Learned estimates of DFT results for real and hypothetical materials.

## CuHfRbSe2Te in Cmcm, absolute temperature 300 K
ML-r²SCAN results
thermal diffusivity α (lattice only): 1.1 mm²/s

## Ag6FeV in P4/mmm
ML-r²SCAN results
imaginary part of the interband dielectric function at 0.5 eV: 78

## ScVWAg in F-43m
ML-r²SCAN results
D(E_F) with spin-orbit interaction: 0.59 per eV per atom

## C10H20Sb2 in Pc
ML-r2SCAN+rVV10 results
bulk modulus under hydrostatic loading: 9 GPa